A fitted model's guesses for possibly hypothetical materials (not first-principles results)

* V8Co12Ni9Pt6 (11-20) (P63/m): ML-r2SCAN meta-GGA work function 4.51 eV
* Ba2AgZn (Fm-3m), (110) surface: ML-r2SCAN meta-GGA adsorption energy of NH3 by r2SCAN -0.58 eV
* bilayer Lu3Se2: ML-r2SCAN+rVV10 (remark: this method failed a lab check) work of separation 0.401 J/m²
* tetragonal YSi2(001)/polar orthorhombic ZrO2(100) interface: ML-r2SCAN+rVV10 (remark: this method failed a lab check) work of separation 1.25 J/m²
* BaSi2O2N2 (010) (P21/c): ML-r2SCAN meta-GGA ionization energy 4.06 eV
* NbBr2F2 (011) (Immm): ML-r2SCAN+rVV10 ionization energy 6.83 eV
* GeS monolayer in contact with Os(0001): ML-r2SCAN+rVV10 with HSE06 band edges (remark: this method failed a lab check) electron barrier 0.92 eV
* La3Mg3Pt9Pb2 (Cmcm), (110) surface: ML-r2SCAN meta-GGA work function 3.79 eV
* La2CuGaSe5 (Cmc21): ML-r2SCAN+rVV10 shear modulus 31.2 GPa
* Mg2GaSbN4 (Pmn21), interstitial H: ML-r2SCAN with HSE06 band edges (remark: further charges may be stable) transition level above valence band (+1/0) 2.59 eV
* amorphous Sn66Cu22Zr12 oxide: ML-r2SCAN+rVV10 (remark: a learned potential made the glass) Young's modulus 122 GPa
* La3AlO6 (Ia-3), neutral O vacancy, O-rich conditions: ML-r2SCAN meta-GGA formation energy 5.56 eV
* Ga2O3-Al2O3 glass (molar ratio 78:22): ML-r2SCAN+rVV10 (remark: a learned potential made the glass) formation energy -2.26 eV/atom
* monolayer WSi2N4 on ZrN(100): ML-r2SCAN+rVV10 with HSE06 band edges (remark: this method failed a lab check) electron barrier -0.05 eV
* AgAl3As2Se2 (P-4m2), Ag migration by the interstitial mechanism, charge: 1, path: the easiest: ML-HSE06 on a learned potential's paths migration barrier 0.12 eV
* Na3BiS3 (P21/m): ML-r2SCAN meta-GGA static dielectric constant 21.8
* Cu3Sn (P63/mmc): ML-r2SCAN meta-GGA mean linear thermal expansion at 300 K 19.1 ppm/K
* Zn2PbO4 (R-3): ML-HSE06 hybrid DFT electronic permittivity 4.09
* C10H20I2Si2 (P1), calculated at 300 K: ML-r2SCAN+rVV10 isotopically pure lattice thermal conductivity 1.15 W/(m K)
* C16H10HgN4O2 (P-1): ML-HSE06 hybrid DFT predicted band gap 2.99 eV
* amorphous In42Hf41Co17 oxide: ML-r2SCAN+rVV10 (remark: a learned potential made the glass) formation energy -2.69 eV/atom
* LiNbAl (P63/mmc): ML-r2SCAN meta-GGA formation energy -0.11 eV per atom
* Sb in Cu at 850 K: ML-r2SCAN meta-GGA free energy of segregation to grain boundaries -0.71 eV
* cubic SnTe(100) on hexagonal Si3N4(0001): ML-r2SCAN+rVV10 with HSE06 band edges valence offset (film less substrate) 1.83 eV
* TiCu3Zn (Pnma), Cu and Ti on each other's sites, charge: 0: ML-r2SCAN meta-GGA energy to exchange two nearby atoms 0.91 eV
* Li4CaO3 (0001) (R-3m): ML-r2SCAN meta-GGA ionization energy 3.78 eV
* Ni4Sb3Te2 (P-6m2), Sb–Ni exchange defect, charge: 0: ML-r2SCAN meta-GGA energy to exchange two nearby atoms 2.59 eV
* AlGaN2(0001) contacted by ScIn3: ML-r2SCAN meta-GGA interface energy 0.48 J/m²
* BeTi/SiO2 interface: ML-r2SCAN meta-GGA (remark: a learned potential made the glass) unrelaxed work of separation 3.13 J/m²
* Sc5ZrCo4 (Cm): ML-r2SCAN meta-GGA predicted band gap 0.00 eV
* R-3m Ti8C5(01-12) on F-43m GaAs(111)A, fit 3: ML-r2SCAN+rVV10 (remark: this method failed a lab check) work of separation 2.22 J/m²
* tetragonal AlGaAs2(112) [zincblende (110)] on orthorhombic Bi2SiO5(100): ML-r2SCAN+rVV10 with HSE06 band edges valence offset (film less substrate) 2.52 eV